Calculated results with some random noise added

approximate HSE06 predicts that Be occupying one Al site adjacent to Be substituting for Al in wurtzite AlN (remark: the host may rearrange around Be_Al–Be_Al(+1)) has a fixed-charge binding energy (q = +1) of 1.02 eV.
approximate HSE06 predicts that one Be atom in place of a host Ga atom paired with interstitial Be at nearest-neighbour distance in wurtzite GaN has a binding energy with the Fermi level at the valence band's top of 1.7 eV.
approximate HSE06 predicts that the Hf monovacancy in the first coordination shell of Si on the Hf sublattice in HfZrO4 (Pc) (an ordered alloy) (remark: Si_Hf–v_Hf(+1) can rearrange into a lower defect; the host may rearrange around Si_Hf–v_Hf(+1); a lower state of Si_Hf–v_Hf(+1) may be missing; the host may rearrange around Si_Hf–v_Hf(0)) has a +1/0 ionization level above the VBM of 0.51 eV.
approximate r2SCAN predicts that vacancy-assisted F on O sites (with V_O) with charge +1 in ZrO2 (P42/nmc) (tetragonal) (remark: At the highest saddle the closed shell isn't the lowest electronic state) has an energy barrier for diffusion (excluding formation) (within the (0 0 1) plane) of 1.84 eV.
approximate HSE06 gives the nearest-neighbour configuration of a vacancy on the Si sublattice and the V_C defect in 3C-SiC a +1/0 level below the conduction band minimum of 1.33 eV.
approximate HSE06 predicts that the nearest-neighbour pair of S at a site normally held by Si and a single C atom replacing Si in silicon has a binding energy (positive if they attract) (Fermi level at the valence band's top) of 0.27 eV.
approximate r2SCAN predicts that the Sn interstitial carrying total charge +4 in HfO2 (Pca21) (polar orthorhombic) (remark: r2SCAN's barrier changed by +0.41 eV from the smaller supercell to the larger, so it may not be converged in the cell's size) has an energy barrier for diffusion (excluding formation) (along [0 0 1]) of 2.7 eV.